{"formula": "F8H20Cl2N2O3Pt", "sg": "P-1", "xc": "ML-r2SCAN+rVV10", "estimated minimum direct band gap with spin-orbit coupling [eV]": 2.98}
{"formula": "Os2Cs4OBr10", "sg": "I4/mmm", "xc": "ML-r2SCAN+rVV10", "estimated minimum direct band gap with spin-orbit coupling [eV]": 0.53}
{"formula": "CaGe(BO3)2", "sg": "R-3", "xc": "ML-HSE", "estimated minimum direct band gap with spin-orbit coupling [eV]": 7.04}
{"formula": "CrAlLa3S7", "sg": "P63", "xc": "ML-HSE", "estimated minimum direct band gap with spin-orbit coupling [eV]": 1.81}